crystal	symmetry	method	electron effective mass m* [m0]
CsMgCrF6	Imma, orthorhombic	ML-r²SCAN+U	3.0
ZnSiAg2HgS5	Pna21, orthorhombic	ML-DFT-r2SCAN	0.218
Sc2Al2Ga2O9	P2221, orthorhombic	ML-HSE06 with spin-orbit coupling where it matters, over all directions	0.70
SnF3	C2/c, monoclinic	ML-r²SCAN+U	0.85
Ba8Sr12Sb5Br25	C2, monoclinic	ML-r²SCAN+rVV10	0.62
Na6UO8	Fm-3m, cubic	ML-DFT-r2SCAN	17.1
Fr2Cs3HCl4	P3m1	ML-r²SCAN+rVV10	0.61
Lu6TiO10	R3	ML-DFT-r2SCAN	2.09
P2Te3	P1	ML-r²SCAN+rVV10	0.51
Na4LiAt5	R-3m, rhombohedral	ML-r²SCAN+rVV10	0.225
Rb2KPaO4	P2/m, monoclinic	ML-DFT-r2SCAN	3.3
MgZn2In3P3Se3	P212121, orthorhombic	ML-DFT-r2SCAN	0.127
Cs3Rb3As2S8	I-43m, cubic	ML-HSE06+SOC	0.84
Gd6MgCo2O12	Pbam	ML-DFT-r2SCAN	1.99
PbP2O6	P-31m, trigonal	ML-r²SCAN+rVV10	0.63
RbCd2Cl5	Cmcm, orthorhombic	ML-r²SCAN+rVV10	0.43